Surrogate-model predictions for real and hypothetical materials.

La4PdPt2 in P-31m by ML-HSE06 hybrid DFT => predicted energy band gap 0.0 eV
CsCdPO₄ in No. 9 by ML-HSE06 hybrid DFT => predicted energy band gap 4.9 eV